Surrogate-model predictions

{"formula": "perovskite CaSnO3(010)/cubic AlP(100)", "xc": "estimated r2SCAN+rVV10", "work of separation [J/m2]": 2.41}
{"formula": "Ga(010) on ZrO2(100) (polar orthorhombic hafnia structure)", "xc": "estimated r2SCAN+rVV10", "remark": "this method failed a lab check: a work of adhesion's change between two substrates", "work of separation [J/m2]": 0.9}
{"formula": "hexagonal ZrB2(11-20)/orthorhombic Ag3Sn(100)", "xc": "estimated r2SCAN+rVV10", "work of separation [J/m2]": 2.26}
{"formula": "tetragonal Hf3Te2(001)/monoclinic YTaO4(001)", "xc": "estimated r2SCAN+rVV10", "remark": "this method failed a lab check: work of separation", "work of separation [J/m2]": 0.53}